# ML estimates for known or invented materials (not first-principles results)

formula & method & remark & result \\
\hline
BaF2(110)–Pt(001) interface & ML-r2SCAN+rVV10 & this method failed a lab check & ideal work of separation (W_sep) 0.54 J m-2 \\
Au(111) contact to monolayer GaSe & ML-r2SCAN+rVV10 & - & Wad (unrelaxed) 0.50 J m-2 \\